Estimates for ideal, clean interfaces

With ML-estimated r2SCAN+rVV10, we obtain for MgPd(110) [Pm$\bar{3}$m] on a Bi$_4$Te$_3$(10$\bar{1}$4) [R$\bar{3}$m] substrate (remark: this method failed a lab check: work of separation) a work of separation per unit area of 1.38 J/m2.
Calculations on ScSi(001) [Cmcm] on a Zr$_5$Te$_4$(110) [I4/m] substrate with ML-estimated r2SCAN+rVV10 yield a work of separation per unit area of 1.28 J/m2.